Estimated by a model fitted to DFT

compound; space group; system; method; result
baddeleyite-type HfO2; -; Fe_Hf-O_i complex; surrogate HSE06; binding energy of the complex formed via Fe_Hf(-2) + O_i(-2) → Fe_Hf–O_i(-4) -0.48 eV
bixbyite Y2O3; -; interstitial hydrogen paired with a sodium interstitial; ML-estimated HSE06; neutral-state association energy 4.06 eV
2H-MoS2; P63/mmc; Ge_Mo-N_S complex; ML-predicted HSE06; stabilization energy of the pair in Ge_Mo(-1) + N_S(-1) → Ge_Mo–N_S(-2) -0.3 eV
β-Si3N4; -; Be_Si-Si_N complex; surrogate HSE06; pair binding energy (Be_Si(0) + Si_N(+2) → Be_Si–Si_N(+2)) 6.19 eV
zinc-blende CdTe; -; one Mo atom in place of a host Cd atom and a vacant Cd site side by side; ML-HSE06; binding energy of the complex formed via Mo_Cd(+1) + v_Cd(-2) → Mo_Cd–v_Cd(-1) 0.61 eV
β-Ga2O3; C2/m; nearest-neighbour pair of a single C atom replacing O and substitutional Mn on the Ga site; surrogate HSE06; fixed-charge binding energy (q = +4) 0.64 eV
cassiterite (SnO2); -; Si on the Sn site beside a Nb atom occupying a Sn site; surrogate HSE06; binding energy of the +1 complex 0.23 eV
zircon-type HfSiO4; -; Re on Si's site next to Zr on Si's site; surrogate HSE06; energy lowering upon pairing, Re_Si(+1) + Zr_Si(0) → Re_Si–Zr_Si(+1) 0.19 eV
diamond; -; Ge_C-O_i pair; surrogate HSE06; complex binding energy, Ge_C(0) + O_i(0) + h⁺ → Ge_C–O_i(+1) 0.27 eV
3C-SiC; -; Ga_Si-Ga_Si complex; estimated HSE06; binding energy (positive if they attract) (between neutral defects) 0.18 eV
zinc-blende GaAs; -; Mn_Ga-Cr_i pair; ML-estimated HSE06; energy released by the reaction Mn_Ga(-1) + Cr_i(+1) → Mn_Ga–Cr_i(0) 0.92 eV
InGaZnO4; P2/m; nearest-neighbour configuration of one Ba atom in place of a host Zn atom and N substituting for O, an ordered alloy; estimated HSE06; binding energy (positive if they attract) (Ba_Zn(0) + N_O(+4) → Ba_Zn–N_O(+4)) 0.36 eV
cubic Sc2O3; -; nearest-neighbor pair of a Cu interstitial and F replacing an O atom; surrogate HSE06; binding energy, neutral complex from neutral partners 1.29 eV
tetragonal SrTiO3; I4/mcm; W_Sr-Ni_i pair; ML-estimated HSE06; fixed-charge binding energy (q = +6) 0.09 eV
2H-WS2; P63/mmc; single W vacancy and Se at a site normally held by S on neighbouring sites; ML-estimated HSE06; binding energy of the pair in charge state -2 0.2 eV
bulk 2H-WSe2; -; Ag-on-W substitution immediately neighbouring substitutional Zr on the W site; ML-HSE06; energy lowering upon pairing, Ag_W(0) + Zr_W(-1) → Ag_W–Zr_W(-1) 0.76 eV